La3GaSe2S8 [Pnn2], Si incorporated on the Ga sublattice, in the growth environment that most promotes this defect | ML-r2SCAN with HSE06 band edges (remark: further charges may be stable) | formation energy with Fermi level at valence band top (charge +1) -0.63 eV
BaMn3S4 [Pma2], at 300 K | ML-DFT-r2SCAN | median free path (heat carriers) 11.2 nm
Mg3MoN4(210) [Pmn21], from the bulk band edges | ML-DFT-HSE06 | electron affinity 1.30 eV
AgAuAl2Sb4 [I-4] | ML-r2SCAN+rVV10 shifted to the HSE06 gap | refractive index at 589 nm 4.48
YZrFe10 [Pmmm] | ML-DFT-r2SCAN | resistivity times mean free path along worst axis 17.9 ×10⁻¹⁶ Ω m²
Ni(001)/Zr-terminated CaZrO3(010) stack | ML-r2SCAN+rVV10 | spacing 1.74 Å
K7Zn6Cr2F33 [R-3m] | ML-DFT-r2SCAN | Curie Weiss temperature 66 K
Sr3Sc2Ge [R-3c] | ML-DFT-r2SCAN | reflectance (450 nm) 42.2 %
KLi2Hf6Sc3N12 [Pm] | ML-r2SCAN shifted to the HSE06 gap | efficiency of an ideal solar cell 0.5 μm thick by direct absorption 7.8 %
AgAs3 [R-3m] | ML-r2SCAN+rVV10 | Young's modulus 69 GPa
Y13Ag2 [C2/m] | ML-DFT-r2SCAN | states at Fermi level 0.99 per eV per atom
YTiMg4 [Immm] | ML-DFT-r2SCAN | states at the Fermi level 0.583 per eV per atom
PdF4 [I41/a] | ML-r2SCAN+U | vibrational free energy (600 K) -69 meV/atom
BaV2GeO8 [P-3], evaluated at temperature T = 300 K | ML-DFT-r2SCAN | median free path (heat carriers) 4.8 nm
Hf3RuIr2 [P-3m1] | ML-DFT-r2SCAN | highest plasma frequency 5.40 eV
K6MgBr6Cl2 [Fm-3m] | ML-DFT-HSE06 | reflectance below the gap 0.0477